Machine-learning estimates, not calculations

Crystal; Space group; System; Theory; Remark; Result
wurtzite AlN; P63mc; Ni atom occupying an Al site next to S at a N site; ML-HSE06; shallow levels aren't counted; 0/-1 level relative to the VBM 4.24 eV
monoclinic HfO2; P21/c; extra, interstitial Cr atom beside a W_Hf substitution; ML-HSE06; shallow levels aren't counted; (+2/+1) level measured from the valence band maximum 3.18 eV